Surrogate-model predictions for possibly hypothetical materials (not simulated directly):

Compound	Method	Remark	Predicted E_Tauc [eV]
amorphous Hf20.4Zr5.6Ta4.6Al2.3O67.1	ML-r2SCAN with HSE06's shift	a learned potential made the glass; this method failed a lab check	5.04
amorphous Al62Si38 oxynitride with 11% N	ML-r2SCAN with HSE06's shift	a learned potential made the glass; this method failed a lab check	5.71
amorphous Bi-doped Nb2O5 (13 cation % Bi)	ML-r2SCAN with HSE06's shift	a learned potential made the glass; this method failed a lab check	4.03
amorphous Bi50Zr50 oxynitride with 50% N	ML-r2SCAN with HSE06's shift	a learned potential made the glass; this method failed a lab check	2.46
amorphous Si20.7Ta10.7Ca4.3O48.3N16.1	ML-r2SCAN with HSE06's shift	a learned potential made the glass; this method failed a lab check	4.03
amorphous As38In22Se40	ML-r2SCAN with HSE06's shift	a learned potential made the glass; this method failed a lab check	1.08
amorphous Si25.5Al9.4O65.1	ML-r2SCAN with HSE06's shift	a learned potential made the glass; this method failed a lab check	6.73
amorphous Hf18.6Si7.2Ta4.2Zr2.6O67.4	ML-r2SCAN with HSE06's shift	a learned potential made the glass; this method failed a lab check	5.18
amorphous Al-doped SiO2 (9 cation % Al)	ML-r2SCAN with HSE06's shift	a learned potential made the glass; this method failed a lab check	7.53
amorphous Mg-doped B2O3 (9 cation % Mg)	ML-r2SCAN with HSE06's shift	a learned potential made the glass; this method failed a lab check	7.69
Hf0.62Zr0.24Sr0.14O1.86 glass	ML-r2SCAN with HSE06's shift	a learned potential made the glass; this method failed a lab check	5.37
amorphous Ta68Hf24Co8 oxide	ML-r2SCAN with HSE06's shift	a learned potential made the glass; this method failed a lab check	4.65
amorphous Hf94Sr3Mo3 oxide	ML-r2SCAN with HSE06's shift	a learned potential made the glass; this method failed a lab check	4.57
amorphous Sn21.5Zr9.3Sr3.8O65.4	ML-r2SCAN with HSE06's shift	a learned potential made the glass; this method failed a lab check	3.40
amorphous Al/P-doped SiO2 (8 cation % Al and 6 cation % P)	ML-r2SCAN with HSE06's shift	a learned potential made the glass; this method failed a lab check	7.61
amorphous bismuth-germanium-antimony-selenium (32 at.% Bi, 32 at.% Ge, 12 at.% Sb and 24 at.% Se)	ML-r2SCAN with HSE06's shift	a learned potential made the glass; this method failed a lab check	0.44
amorphous hafnium-gallium (86 at.% Hf and 14 at.% Ga)	ML-r2SCAN with HSE06's shift	a learned potential made the glass; this method failed a lab check	2.62
amorphous Te25.5La9.4O65.1	ML-r2SCAN with HSE06's shift	a learned potential made the glass; this method failed a lab check	3.76
amorphous Ta13.7Ge9.8La4.1Zr4.1O68.3	ML-r2SCAN with HSE06's shift	a learned potential made the glass; this method failed a lab check	5.02
amorphous germanium-sulfur (24 at.% Ge and 76 at.% S)	ML-r2SCAN with HSE06's shift	a learned potential made the glass; this method failed a lab check	2.42
amorphous Ge37Si48Te15	ML-r2SCAN with HSE06's shift	a learned potential made the glass; this method failed a lab check	0.72
amorphous (Hf0.83Ti0.17)O2	ML-r2SCAN with HSE06's shift	a learned potential made the glass; this method failed a lab check	4.33
amorphous Hf19.8Ta11.6O68.6	ML-r2SCAN with HSE06's shift	a learned potential made the glass; this method failed a lab check	4.90
amorphous niobium-antimony-tellurium-selenium (31 at.% Nb, 4 at.% Sb, 41 at.% Te and 24 at.% Se)	ML-r2SCAN with HSE06's shift	a learned potential made the glass; this method failed a lab check	1.33
amorphous germanium-tellurium-sulfur (28 at.% Ge, 17 at.% Te and 55 at.% S)	ML-r2SCAN with HSE06's shift	a learned potential made the glass; this method failed a lab check	1.52
amorphous titanium-tellurium-selenium (38 at.% Ti, 11 at.% Te and 51 at.% Se)	ML-r2SCAN with HSE06's shift	a learned potential made the glass; this method failed a lab check	1.69
amorphous (Si0.67Zr0.33)O2	ML-r2SCAN with HSE06's shift	a learned potential made the glass; this method failed a lab check	5.83
amorphous Hf14.5Al12.8Si8.2O64.5	ML-r2SCAN with HSE06's shift	a learned potential made the glass; this method failed a lab check	5.89
amorphous Ti15.5Zr11Ta5.8O67.6	ML-r2SCAN with HSE06's shift	a learned potential made the glass; this method failed a lab check	4.23
amorphous Ta26.9Na11.5O38.8N22.8	ML-r2SCAN with HSE06's shift	a learned potential made the glass; this method failed a lab check	3.42
amorphous Lu-doped ZrO2 (19 cation % Lu)	ML-r2SCAN with HSE06's shift	a learned potential made the glass; this method failed a lab check	5.12
amorphous germanium-arsenic-sulfur (33 at.% Ge, 45 at.% As and 22 at.% S)	ML-r2SCAN with HSE06's shift	a learned potential made the glass; this method failed a lab check	0.81